Estimates from a network trained on simulations for known or invented materials (not first-principles results)

## La₂PI₂ homobilayer
ML-r2SCAN+rVV10 results
remark: this method failed a lab check
work of adhesion (Wad): 0.207 J m⁻²

## AlScSr₂Se₅ [Cmc2₁]
ML-hybrid DFT (HSE06) results
ε_inf: 5.73

## Ru₁₀Co₅V₈Al₉Ti₆ [Pmm2]
ML-DFT (r2SCAN) results
bulk modulus B0: 210 GPa

## 1L SnSe on a Mo(111) electrode
ML-r2SCAN+rVV10 results
unrelaxed work of adhesion: 3.84 J m⁻²

## Y12Sc4Al9Ag4As3 [R3m], (0001) surface
ML-DFT (r2SCAN) results
E_surf: 1.18 J m⁻²

## ZnPt₂ [Pnma]
ML-DFT (r2SCAN) results
αV/3 at 300 K: 11.4 ppm/°C

## alpha-Gd₂NCl₃, (1 1 0) slab
ML-r2SCAN+rVV10 results
E_vac − E_VBM: 6.52 eV

## FeRhSc [P4/nmm]
ML-r2SCAN+rVV10 results
estimated energy band gap: 0.00 eV

## Pm-3m KMnF3(100) on P3121 Te(10-10)
ML-r2SCAN+rVV10 with HSE06 band edges results
valence band offset Ev(KMnF₃) − Ev(Te): -1.31 eV

## β-Ga₁.₅In₀.₅O₃–β-Ga₁.₂₅Al₀.₇₅O₃ heterointerface, pseudomorphic on β-Ga₂O₃(001)
an ML model of a dielectric-dependent hybrid + SOC results
remark: this method failed a lab check
conduction band offset Ec(β-Al₀.₇₅Ga₁.₂₅O₃) − Ec(β-In₀.₅Ga₁.₅O₃): 0.96 eV

## BTO [Amm2], gold at an interstitial site (Auᵢ)
an ML model of the study of a defect (r2SCAN, against HSE06's band edges) results
remark: further charges may be stable
defect formation energy for a midgap Fermi level, minimized over the allowed atomic chemical potentials: 6.14 eV

## NbN(110) covered by Ca(001)
ML-r2SCAN+rVV10 results
remark: this method failed a lab check
separation work: 2.40 J m⁻²

## Cs2Pt(CN)4Cl2 [C2/c]
ML-DFT (r2SCAN) results
ΔHf: -0.40 eV per atom

## NbTaSc₂C₄ [P1]
ML-DFT (r2SCAN) results
plasma energy: 2.82 eV

## Ti₂N/GaN(0001̄) interface
ML-r2SCAN with HSE06 band edges results
remark: this method failed a lab check
n-type SBH: 0.76 eV

## Fm-3m CaF2(111) on Pnma SrGd2O4(100), fit 2
ML-r2SCAN+rVV10 with HSE06 band edges results
remark: 4f levels left out
valence band offset Ev(CaF₂) − Ev(SrGd₂O₄): -4.17 eV